{"formula": "SrFeGe2Se6", "sg": "C2/c", "xc": "ML-r2SCAN+U and HSE06", "electronic dielectric constant": 7.0}
{"formula": "Rb2PdBr4", "sg": "P4/mmm", "xc": "ML-r2SCAN and r2SCAN+rVV10", "electronic dielectric constant": 3.0}
{"formula": "GeTa2O7", "sg": "Ibam", "xc": "ML-r2SCAN and r2SCAN+rVV10", "electronic dielectric constant": 4.4}
{"formula": "Zn4Se3S", "sg": "Pmm2", "xc": "ML-r2SCAN", "high-frequency dielectric constant ε_∞ (r2SCAN)": 6.2}
{"formula": "RuTl2Br2F4", "sg": "P-1", "xc": "ML-r2SCAN and r2SCAN+rVV10", "electronic dielectric constant": 4.3}
{"formula": "GaYO3", "sg": "P63cm", "xc": "ML-HSE06", "electronic dielectric constant": 3.7}
{"formula": "La2CuTe4O12", "sg": "P21", "xc": "ML-HSE06", "electronic dielectric constant": 3.7}
{"formula": "Cs3GeAs3PdSe11", "sg": "I-4m2", "xc": "ML-r2SCAN and r2SCAN+rVV10", "electronic dielectric constant": 5.7}